ML estimates (not calculations)

We ran ML-DFT (r2SCAN) on copper containing dissolved iron at 400 kelvin and found that its ΔG_seg (bulk → GB) is -0.16 eV.